Approximate values from a learned model.

ML-r2SCAN + SOC run on Fr2 Ra1 S2 [I4/mmm, tetragonal] finished: magnitude of the conduction-band spin splitting = 0.0 meV
ML-r2SCAN + SOC run on B13 H14 O5 [P21, monoclinic] finished: magnitude of the conduction-band spin splitting = 0.0 meV
ML-r2SCAN + SOC run on As7 H1 K2 O24 Ta2 [P21/m, monoclinic] finished: magnitude of the conduction-band spin splitting = 0.0 meV
ML-r2SCAN + SOC run on C21H14N2O3 [P21, monoclinic] finished: magnitude of the conduction-band spin splitting = 0.0 meV
ML-r2SCAN + SOC run on KAuF4 [I4/mcm] finished: magnitude of the conduction-band spin splitting = 0.0 meV
ML-r2SCAN + SOC run on C10H14O3Te2 [P1, triclinic] finished: magnitude of the conduction-band spin splitting = 4.4 meV
ML-r2SCAN + SOC run on Ba1 Bi1 In1 O6 Sr1 [P42/nnm, tetragonal] finished: magnitude of the conduction-band spin splitting = 0.0 meV
ML-r2SCAN + SOC run on Cs4 F5 Hg1 Nb1 O3 [I4mm, tetragonal] finished: magnitude of the conduction-band spin splitting = 0.0 meV
ML-r2SCAN + SOC run on Al4 Bi2 O9 [Pbam, orthorhombic] finished: magnitude of the conduction-band spin splitting = 0.0 meV
ML-r2SCAN + SOC run on Ca2 Cu1 La1 Se4 [Cmcm, orthorhombic] finished: magnitude of the conduction-band spin splitting = 0.0 meV
ML-r2SCAN + SOC run on Ba1 H3 P1 [C2, monoclinic] finished: magnitude of the conduction-band spin splitting = 0.2 meV
ML-r2SCAN + SOC run on Be1 Cd5 S12 Y4 [Fd-3m, cubic] finished: magnitude of the conduction-band spin splitting = 0.0 meV
ML-r2SCAN + SOC run on C14H15FeNO2 [P21, monoclinic] finished: magnitude of the conduction-band spin splitting = 0.1 meV
ML-r2SCAN + SOC run on C2H8AsNO3 [P21, monoclinic] finished: magnitude of the conduction-band spin splitting = 0.5 meV
ML-r2SCAN + SOC run on C2H5AgN2O5 [P21/c] finished: magnitude of the conduction-band spin splitting = 0.0 meV
ML-r2SCAN + SOC run on In2 S8 Sn2 Sr1 Zn1 [Imm2, orthorhombic] finished: magnitude of the conduction-band spin splitting = 0.1 meV
ML-r2SCAN + SOC run on Al1 Au1 S2 [I-42m, tetragonal] finished: magnitude of the conduction-band spin splitting = 6.6 meV
ML-r2SCAN + SOC run on Ca1 Cl4 Zn1 [Pbam, orthorhombic] finished: magnitude of the conduction-band spin splitting = 0.0 meV
ML-r2SCAN + SOC run on C7H4Se3 [C2/c, monoclinic] finished: magnitude of the conduction-band spin splitting = 0.0 meV
ML-r2SCAN + SOC run on In2Ga2Ag2Te7 [P21/c] finished: magnitude of the conduction-band spin splitting = 0.0 meV
ML-r2SCAN + SOC run on I3 K2 [Cmc21, orthorhombic] finished: magnitude of the conduction-band spin splitting = 0.6 meV
ML-r2SCAN + SOC run on Hg2Hf3O8 [P-1] finished: magnitude of the conduction-band spin splitting = 0.0 meV
ML-r2SCAN + SOC run on MoTiCo2Sn2 [Pm] finished: magnitude of the conduction-band spin splitting = 0.0 meV
ML-r2SCAN + SOC run on Tl3Ru2Cl9 [P63/mmc] finished: magnitude of the conduction-band spin splitting = 0.0 meV
ML-r2SCAN + SOC run on matlockite-type lead fluoroiodide finished: magnitude of the conduction-band spin splitting = 0.0 meV
ML-r2SCAN + SOC run on As1 Be2 Cs2 P1 [Cm, monoclinic] finished: magnitude of the conduction-band spin splitting = 0.1 meV
ML-r2SCAN + SOC run on sodium zirconate (Na2ZrO3) [Cmc21, orthorhombic] finished: magnitude of the conduction-band spin splitting = 0.0 meV
ML-r2SCAN + SOC run on Ge1 Sn1 Te2 [Pnma, orthorhombic] finished: magnitude of the conduction-band spin splitting = 0.0 meV
ML-r2SCAN + SOC run on scandium fluoride (ScF3) [R-3c, rhombohedral] finished: magnitude of the conduction-band spin splitting = 0.0 meV
ML-r2SCAN + SOC run on Li4CoH5 [I4/m] finished: magnitude of the conduction-band spin splitting = 0.0 meV
ML-r2SCAN + SOC run on Rb2PbAt2Cl2 [I4/mmm] finished: magnitude of the conduction-band spin splitting = 0.0 meV
ML-r2SCAN + SOC run on Li1 O21 Rb1 Si10 [R-3m, rhombohedral] finished: magnitude of the conduction-band spin splitting = 0.0 meV